* Zr(0001) coating on thortveitite-type Y2Si2O7(111): ML-r²SCAN+rVV10 (remark: this method failed a lab check) work of separation (WoS) 1.78 J/m^2